Values estimated by a neural network for materials that may not exist.

We ran ML-r2SCAN on non-crystalline Ti69Mg27Ca4 (at.%) (remark: a learned potential made the glass; the modulus is about 15% above a fully relaxed glass's) and found that its modulus of elasticity in tension is 67 GPa.